These calculated values have been blurred a little, so none is exact.

Question: For an O monovacancy paired with an O monovacancy in HfZrO₄ (Pc, long-range-ordered alloy), what is the (2-/4-) charge transition level below the CBM in approximate HSE? Answer: about 0.49 eV.
The binding energy of the complex ((Be(Ga)–Cu(Ga))⁰ from Be(Ga)⁻ + Cu(Ga)⁰ + h⁺, positive = bound) that approximate HSE assigns to a Cu substitutional on Ga paired with a Be substitutional on Ga in zinc-blende GaAs (F4̄3m) is about 0.2 eV.
Result for NiSb2 on 6H-SiC(000-1) (remark: this method failed its lab check), approximate r²SCAN with HSE06 band edges level, φ_Bp: 1.8 eV.
Next is Ga on Si's site next to S on Si's site in diamond cubic Si (Fd-3m), where approximate HSE puts the binding energy of the complex (neutral defects, positive = bound) at 1.21 eV.
